HfRu(110) (Pm$\bar{3}$m) deposited on HgCdO$_2$(100) (C2/m)
functional: ML-r²SCAN+rVV10 with HSE06 band edges
remark: this method failed a lab check
φ$_{Bp}$: 1.85 eV

Ru$_5$Si$_3$(010) (Pbam) deposited on HgCdO$_2$(11$\bar{1}$) (C2/m)
functional: ML-r²SCAN+rVV10 with HSE06 band edges
remark: this method failed a lab check
φ$_{Bp}$: 1.86 eV

WSi$_2$(001) (I4/mmm) deposited on Ca$_3$SnO(110) (Pm$\bar{3}$m)
functional: ML-r²SCAN+rVV10 with HSE06 band edges
remark: this method failed a lab check
φ$_{Bp}$: -0.40 eV

Fd-3m ScNi2(100) on I4mm Pb2ZrTiO6(100) [perovskite (110)]
functional: ML-r²SCAN+rVV10 with HSE06 band edges
remark: this method failed a lab check
φ$_{Bp}$: 2.89 eV

Ru(0001) (P6$_3$/mmc) deposited on PbPo(110) (Fm$\bar{3}$m), lattice match 2
functional: ML-r²SCAN+rVV10 with HSE06 band edges
remark: this method failed a lab check
φ$_{Bp}$: 0.51 eV

Ti$_2$C(111) (Fd$\bar{3}$m) deposited on CdCN$_2$(01$\bar{1}$2) (R$\bar{3}$m)
functional: ML-r²SCAN+rVV10 with HSE06 band edges
remark: this method failed a lab check
φ$_{Bp}$: 2.11 eV

P6/mmm VB2(10-11) on Pmc21 InGaN2(100) [wurtzite (11-20)]
functional: ML-r²SCAN+rVV10 with HSE06 band edges
remark: this method failed a lab check
φ$_{Bp}$: 1.90 eV

Cmcm ZrSi(001) on Cc BiScO3(010)
functional: ML-r²SCAN+rVV10 with HSE06 band edges
remark: this method failed a lab check
φ$_{Bp}$: 3.07 eV

IrO$_2$(100) (P4$_2$/mnm) deposited on Ca$_2$GeO$_4$(100) (Pnma)
functional: ML-r²SCAN+rVV10 with HSE06 band edges
remark: this method failed a lab check
φ$_{Bp}$: 2.47 eV

LaGa$_2$(10$\bar{1}$1) (P6/mmm) deposited on InN(10$\bar{1}$0) (P6$_3$mc)
functional: ML-r²SCAN+rVV10 with HSE06 band edges
remark: this method failed a lab check
φ$_{Bp}$: 1.47 eV

Pnma PtGe(101) on F-43m AlSb(100), fit 2
functional: ML-r²SCAN+rVV10 with HSE06 band edges
remark: this method failed a lab check
φ$_{Bp}$: 0.46 eV

Ni$_3$N(0001) (P6$_3$22) deposited on SrIn$_2$O$_4$(001) (Pnma)
functional: ML-r²SCAN+rVV10 with HSE06 band edges
remark: this method failed a lab check
φ$_{Bp}$: 3.06 eV

La(0001) (P6$_3$/mmc) deposited on SrSb$_2$O$_6$(11$\bar{2}$0) (P$\bar{3}$1m), lattice match 2
functional: ML-r²SCAN+rVV10 with HSE06 band edges
remark: this method failed a lab check
φ$_{Bp}$: 4.56 eV

TiSb$_2$(101) (I4/mcm) deposited on YCrO$_3$(100) (Pnma)
functional: ML-r²SCAN+rVV10 with HSE06 band edges
remark: this method failed a lab check
φ$_{Bp}$: 2.90 eV

C(0001) (P6$_3$/mmc) deposited on Al$_2$O$_3$(0001) (R$\bar{3}$c), lattice match 3
functional: ML-r²SCAN+rVV10 with HSE06 band edges
remark: this method failed a lab check
φ$_{Bp}$: 2.69 eV

NbTe$_2$(20$\bar{1}$) (C2/m) deposited on La$_2$Zr$_2$O$_7$(110) (Fd$\bar{3}$m)
functional: ML-r²SCAN+rVV10 with HSE06 band edges
remark: this method failed a lab check
φ$_{Bp}$: 2.07 eV

TaN(10$\bar{1}$0) (P$\bar{6}$m2) deposited on Rb$_2$Te(110) (Fm$\bar{3}$m)
functional: ML-r²SCAN+rVV10 with HSE06 band edges
remark: this method failed a lab check
φ$_{Bp}$: 1.10 eV

Ni$_2$Si(101) (Pnma) deposited on BaTe(100) (Fm$\bar{3}$m)
functional: ML-r²SCAN+rVV10 with HSE06 band edges
remark: this method failed a lab check
φ$_{Bp}$: 1.45 eV

Fm-3m Yb(110) on R3m InSe(0001)
functional: ML-r²SCAN+rVV10 with HSE06 band edges
remark: this method failed a lab check
φ$_{Bp}$: 0.52 eV

TiAl$_3$(112) (I4/mmm) deposited on TeO$_2$(101) (P4$_1$2$_1$2)
functional: ML-r²SCAN+rVV10 with HSE06 band edges
remark: this method failed a lab check
φ$_{Bp}$: 2.63 eV

Pt(111) (Fm$\bar{3}$m) deposited on NaLuS$_2$(0001) (R$\bar{3}$m)
functional: ML-r²SCAN+rVV10 with HSE06 band edges
remark: this method failed a lab check
φ$_{Bp}$: 0.35 eV

P-6m2 WC(10-10) on Cmc21 K2Se3(010)
functional: ML-r²SCAN+rVV10 with HSE06 band edges
remark: this method failed a lab check
φ$_{Bp}$: 0.89 eV

Ti$_5$Al$_2$C$_3$(0001) (R$\bar{3}$m) deposited on Sr$_3$P$_4$(100) (Fdd2), lattice match 3
functional: ML-r²SCAN+rVV10 with HSE06 band edges
remark: this method failed a lab check
φ$_{Bp}$: 0.85 eV

Fe$_3$O$_4$(100) (Fd$\bar{3}$m) deposited on CsCuO(110) (Cmcm)
functional: ML-r²SCAN+rVV10 with HSE06 band edges
remark: this method failed a lab check
φ$_{Bp}$: 0.96 eV

Ir$_4$Si$_5$(001) (P2$_1$/m) deposited on YInO$_3$(10$\bar{1}$0) (P6$_3$cm)
functional: ML-r²SCAN+rVV10 with HSE06 band edges
remark: this method failed a lab check
φ$_{Bp}$: 3.41 eV

P6/mmm NbAu2(10-10) on P21/c La2SiO5(100)
functional: ML-r²SCAN+rVV10 with HSE06 band edges
remark: this method failed a lab check
φ$_{Bp}$: 4.58 eV

W$_5$Si$_3$(110) (I4/mcm) deposited on HfS$_2$(0001) (P$\bar{3}$m1)
functional: ML-r²SCAN+rVV10 with HSE06 band edges
remark: this method failed a lab check
φ$_{Bp}$: 1.61 eV

Nb(110) (Im$\bar{3}$m) deposited on BeO(10$\bar{1}$0) (P6$_3$mc)
functional: ML-r²SCAN+rVV10 with HSE06 band edges
remark: this method failed a lab check
φ$_{Bp}$: 4.96 eV

Ti$_2$GaC(0001) (P6$_3$/mmc) deposited on SnO$_2$(110) (P4$_2$/mnm)
functional: ML-r²SCAN+rVV10 with HSE06 band edges
remark: this method failed a lab check
φ$_{Bp}$: 3.34 eV

PtSn(10$\bar{1}$0) (P6$_3$/mmc) deposited on Pr$_2$O$_3$(100) (Ia$\bar{3}$)
functional: ML-r²SCAN+rVV10 with HSE06 band edges
remark: this method failed a lab check; 4f levels left out
φ$_{Bp}$: 3.13 eV

K(110) (Im$\bar{3}$m) deposited on InGaSb$_2$(100) (P$\bar{4}$m2) [zincblende (110)]
functional: ML-r²SCAN+rVV10 with HSE06 band edges
remark: this method failed a lab check
φ$_{Bp}$: 0.19 eV

Ni$_3$Sn$_4$(001) (C2/m) deposited on Ag$_2$ZnSiS$_4$(010) (Pc)
functional: ML-r²SCAN+rVV10 with HSE06 band edges
remark: this method failed a lab check
φ$_{Bp}$: 1.59 eV